Estimated by a model fitted to DFT

Within ML-HSE06, Ag on Si's site next to C on O's site in α-quartz SiO2 in P3221 (remark: shallow levels aren't counted) is found to have an E(2−/−) - E_VBM of 5.56 eV.